monoclinic V$_{4}$Ag$_{2}$SnF$_{9}$ (No. 15) by ML-r2SCAN+U (remark: without LO-TO splitting) => highest phonon wavenumber at q = 0 (without LO–TO splitting) 433 cm⁻¹
rhombohedral Hf$_{3}$Mg$_{5}$Zr$_{5}$V$_{2}$O$_{25}$ (No. 146) by ML-DFT-HSE06 => estimated VBM–CBM gap 3.12 eV
Na3NpO4 (Fmmm) by ML-r2SCANh => high-frequency dielectric constant 3.26
Cd$_{2}$SeTe(110) contacted by Ni$_{5}$Ga$_{3}$ by ML-DFT-r2SCAN => specific interfacial energy 1.07 J/m2
monoclinic Tl$_{2}$Se$_{3}$ (No. 12), $\mathrm{Co_{Tl}}$ defect, in the growth that favours it most by ML-r2SCAN+rVV10 with HSE06 band edges (remark: further charges may be stable) => E$_{form}$ (E$_{F}$ at midgap) 1.05 eV
Pm-3m ZrIr3(110) on F-43m YPtSb(110) by ML-r2SCAN+rVV10 (remark: this method failed a lab check) => work of separation (WoS) 3.51 J/m2
In$_{x}$Al$_{1-x}$As (x = 0.375)/In$_{x}$Ga$_{1-x}$As (x = 0.5625) interface grown on InP(001) by ML-HSE06 with spin–orbit coupling (remark: this method failed a lab check) => conduction band step from the first layer to the second layer -0.72 eV
a-As$_{39}$Ge$_{9}$Se$_{33}$Si$_{19}$ by an ML model of a learned potential => density 3.90 g/cm³
tetragonal Ta$_{3}$W$_{4}$ (No. 139) by ML-DFT-r2SCAN => heat of formation -0.09 eV atom⁻¹
InAlP$_{2}$(110) contacted by Hf$_{2}$Si by ML-DFT-r2SCAN => specific interfacial energy 0.62 J/m2
Ge0.9375Sn0.0625/Zn0.375Cd0.625S on Si0.96Ge0.04(110) by ML-HSE06 with spin–orbit coupling (remark: this method failed a lab check) => conduction band step from the first layer to the second layer -0.06 eV
Cs2Cr2PtSe19 (I-42m) by ML-r2SCAN+rVV10, without spin-orbit coupling, over all directions => electron effective mass 2.33 mₑ
cubic CaY$_{3}$ (No. 221), (111) surface plane by an ML model of the study of adsorption in HSE06+D4 (starting from r2SCAN's structures) => energy of adsorption of NH$_{3}$ from the D4-corrected HSE06 hybrid functional -1.12 eV
Li3MnO4 (Pmn21) by ML-DFT-r2SCAN => r2SCAN-calculated ε$_{inf}$ 3.46
tetragonal Pd$_{2}$NbSi (No. 123) by ML-DFT-r2SCAN => Drude plasma energy ħΩ_p 5.31 eV
AgMg(110)–tungsten carbide-structured TaN(10$\bar{1}$0) interface by ML-r2SCAN+rVV10 (remark: this method failed a lab check) => interfacial cleavage energy 1.64 J/m2
orthorhombic Ca$_{3}$AlCNCl$_{2}$ (No. 62) by ML-DFT-r2SCAN (remark: without LO-TO splitting) => highest phonon wavenumber at q = 0 (without LO–TO splitting) 804 cm⁻¹
a-Ga$_{14}$S$_{40}$Si$_{26}$Te$_{20}$ by ML-r2SCAN+D3 (remark: a learned potential made the glass) => formation energy E$_{f}$ -0.43 eV atom⁻¹
NaAg3S2 (C2/m) by ML-DFT-r2SCAN => r2SCAN-calculated ε$_{inf}$ 7.38
tetragonal Ba$_{16}$Sr$_{7}$HgU$_{8}$O$_{48}$ (No. 139) by ML-DFT-r2SCAN => estimated VBM–CBM gap 2.01 eV
orthorhombic PrTm$_{3}$Bi$_{4}$O$_{12}$ (No. 38) by ML-DFT-HSE06 => high-frequency dielectric constant 4.79
crystalline Ti3ZrN4 on amorphous HfO2 with 4.5 O/nm² between them by ML-DFT-r2SCAN (remark: a learned potential made the glass; this method failed a lab check) => gate electrode EWF 4.66 eV
triclinic SnMo$_{7}$W$_{18}$Se$_{52}$ (No. 2), (02$\bar{1}$) surface plane by ML-r2SCAN+rVV10 => surface energy 0.68 J/m2
hexagonal AcF$_{3}$ (No. 194), (0001) surface plane, from the bulk band edges by ML-DFT-HSE06 => valence band maximum below the vacuum level 9.84 eV